# Estimates from a network trained on simulations for known or invented materials

Y₄TiCu₃SeS₉ (P2, #3) / ML-DFT (r2SCAN) / me*: 2.4 m_e
ZnHf2Zr3Ta2O16 (P21) / ML-DFT (r2SCAN) / me*: 4 m_e
Be₁₅MnS₁₆ (beryllium manganese sulfide) (I-43m, #217) / ML-r2SCAN, without spin-orbit coupling, over all directions / me*: 0.9 m_e
Li₂CrNiSnF₁₂ (P2₁, #4) / ML-r2SCAN+U / me*: 25 m_e